# Neural-network predictions for possibly hypothetical materials (not first-principles results)

[ML-DFT-r2SCAN] RbGaPtF6 (space group P312): energy separation between the two highest valence bands = 0.006 eV
[ML-r2SCAN+rVV10] K₄Na₂MgO₄ (potassium sodium magnesium oxide) (space group P1, #1): energy separation between the two highest valence bands = 0.008 eV